Machine-learning estimates, not calculations

{"formula": "praseodymium(0001) covered by PrCd(111)", "xc": "surrogate r2SCAN+rVV10", "work of separation [J/m²]": 1.79}
{"formula": "cubic lanthanum(110) covered by nickel monoaluminide (110)", "xc": "surrogate r2SCAN+rVV10", "work of separation [J/m²]": 2.29}